Rough figures, taken from calculations and perturbed at random.

For a Σ13(320) grain boundary in Rh with S in hole 1 and P for its roomy atom and P for its tight atom, the approximate r2SCAN (Ansatz, on a learned potential's structure, mesh ang: 32) segregation energy per point defect is -1.2 eV.
For Gd2O3(110) with a GaO2H(100) overlayer (remark: 4f levels left out), the approximate r2SCAN+rVV10 with HSE06 band edges band offset VBM(GaO2H) − VBM(Gd2O3) is -1.71 eV.
The value we adopt for the approximate r2SCAN with HSE06 band edges EF − Ev at the interface of the Ga2AsSb(001)–YCu2 interface (remark: this method failed its lab check) is about -0.16 eV.
For Si0.6875Ge0.3125/Si0.8125Ge0.1875 on Si0.75Ge0.25(001), approximate HSE06 + spin-orbit coupling gives the band offset CBM(Si0.8125Ge0.1875) − CBM(Si0.6875Ge0.3125) as 0.0 eV.
Our approximate r²SCAN estimate of the migration energy barrier along the [0 0 1] direction for potassium interstitial migration in β-Si3N4 (1+ charge state) is 0.1 eV.
According to approximate r2SCAN+rVV10 with HSE06 band edges, the band offset VBM(PtSeTe) − VBM(ZrSeS) for the ZrSeS/PtSeTe vdW heterojunction (remark: unreliable, as it has next to no gap; this method failed a lab check: barrier for holes) equals about 1.5 eV.
At the approximate r²SCAN level, the free energy of solute segregation to grain boundaries for the Pb impurity in Ta at T = 700 K is about -0.6 eV.
System: Si on Al's site next to Zr on Al's site in wurtzite AlN (P63mc) (remark: the host may rearrange around Si_Al–Zr_Al(-2)); functional: approximate PBE0; pairing energy ((Si_Al–Zr_Al)^{2-} from Si_Al^{-} + Zr_Al^{-}, positive if bound): about 1.4 eV.
